Estimated by a model fitted to DFT

| crystal | method | remark | work of separation [J/m²] |
|---|---|---|---|
| tetragonal NbTe₄ (100) on top of cubic Ta (110) | ML-predicted r2SCAN+rVV10 | - | 2.18 |
| P4/mmm MnAl(001) on P4/mmm MnPt(101) | ML-predicted r2SCAN+rVV10 | - | 3.7 |
| cubic LaCd (111) on top of cubic SrTl (100) | ML-predicted r2SCAN+rVV10 | - | 1.8 |
| cubic Pt (100) on top of monoclinic TiS₃ (001) | ML-predicted r2SCAN+rVV10 | this method failed a lab check: work of separation | 1.54 |
| P4/nmm LaCuOS(001) on F-43m CdS(110) | ML-predicted r2SCAN+rVV10 | - | 0.83 |
| I4/mmm Ba2ZrO4(001) on F-43m InAs(110) | ML-predicted r2SCAN+rVV10 | - | 0.6 |
| rhombohedral Ni₃Se₂ (10-11) on top of tetragonal LaOF (100) | ML-predicted r2SCAN+rVV10 | this method failed a lab check: work of separation | 0.63 |
| cubic ScSe (100) on top of hexagonal MoS₂ (0001) | ML-predicted r2SCAN+rVV10 | this method failed a lab check: work of separation | 0.63 |
| cubic TiC (100) on top of cubic Rb₂Se (111) | ML-predicted r2SCAN+rVV10 | this method failed a lab check: work of separation | 0.24 |
| tetragonal AgYTe₂ (100) on top of cubic BeS (110) | ML-predicted r2SCAN+rVV10 | - | 0.54 |
| P63/mmc CuS(0001) on R-3m RbTmO2(0001) | ML-predicted r2SCAN+rVV10 | this method failed a lab check: work of separation | 0.64 |
| cubic CaF₂ (110) on top of trigonal CaZn₂P₂ (0001) | ML-predicted r2SCAN+rVV10 | - | 0.52 |